Estimates, from a fitted model

Columns: ML-estimated volume per atom [Å³]; ML-estimated modulus of elasticity [GPa]; ML-estimated energy of formation [eV/atom]; ML-estimated Debye temperature [K]; ML-estimated thermal conductivity [W/(m K)]
Sc$_{1.95}$Fe$_{0.05}$O$_{3}$ 11.93 223 -3.88 670 10.8
Eu1 Li2 Sn1 23.2 51 -0.61 240 1.93
K2 O13 V6 13.02 79 -2.52 400 2.22
Cs1 O15 P3 Sr1 Tb4 14.15 128 -3.40 410 1.60
Al1 F3 K2 O4 Se1 (Pbcn, #60) 14.68 54 -2.44 340 1.53
B2 Cu2 Te6 Zn1 23.9 60 -0.11 220 2.94
Cr2 Ge2 H4 O9 (P1, #1) 9.48 151 -1.78 580 4.82
Ag1 Cl1 O3 P2 17.02 28.4 -1.41 220 1.05
Al1 Br4 Rb1 36.1 12.2 -1.69 120 0.495
C19 Cl1 Co1 N4 O4 Se2 (P-1, #2) 17.01 20.0 0.08 240 4.32
Ge1 O7 P2 Rb2 15.09 72 -2.42 370 1.76
Ga4 La5 (Pnma, #62) 28.6 60 -0.60 210 1.05
Sb2Te1.01Se1.99 28.6 46.1 -0.25 180 0.88
TeH$_{3}$CI$_{3}$ 25.5 13.0 0.05 120 1.37
Au1 Bi1 V1 21.5 74 -0.08 160 4.18
As1 S1 Tm1 19.79 133 -1.67 310 4.96
C2 I2 Na8 O4 Pt1 S3 21.5 26.9 -1.36 210 0.83
CeO$_{0.71}$F$_{0.29}$BiS$_{2}$ 22.0 81 -1.93 230 0.87
F5 H2 Na1 Te1 13.31 26.9 -1.89 240 0.90
CuSn$_{0.75}$Ge$_{0.25}$PS 20.4 86 -0.28 300 2.31
La1 Sr1 Tl4 29.3 48.8 -0.46 150 12.7
K3SrH5 20.8 30.4 -0.39 300 3.04
C1 N1 S1 17.87 14.2 0.50 210 4.46
SSbNBr8 31.7 13.0 -0.21 110 0.56